Output of a DFT surrogate (not first-principles results).

ML-r2SCAN+rVV10 predicts that C22H34Zr2O2 (P-1) has a formation energy from the elements of -0.23 eV/atom.
ML-r2SCAN meta-GGA predicts that CuGaPd₂Sr (P4/nmm, tetragonal) has a formation energy from the elements of -0.55 eV/atom.
ML-r2SCAN meta-GGA predicts that Cs2KSbBr6 (P-4m2) has a formation energy from the elements of -1.49 eV/atom.
ML-vdW-DF3-opt2 predicts that BiSnCu₂Te₂ (I-4m2, tetragonal) has a formation energy from the elements of 0.00 eV/atom.